Output of a DFT surrogate:

crystal & space group & system & theory & remark & result \\
\hline
orthorhombic Ba2ZnAs2(010)/orthorhombic ZnGeN2(010) heterojunction & - & - & ML-r2SCAN+rVV10 with HSE06 band edges & - & VBO (Ba2ZnAs2 − ZnGeN2) 1.66 eV \\
melt-quenched amorphous Al57P8Se35 & - & - & ML-r2SCAN with HSE06's shift & a learned potential made the glass; this method failed a lab check & estimated Tauc band gap 2.18 eV \\
MgSiP2 & Pna21 & (100) surface, from the bulk band edges & ML-HSE06 hybrid DFT & - & VBM depth below vacuum 5.95 eV \\
Al6SnPdPb intermetallic & P-6m2, no. 187 & (0001) slab & ML-r2SCAN+rVV10 & - & WF 4.19 eV \\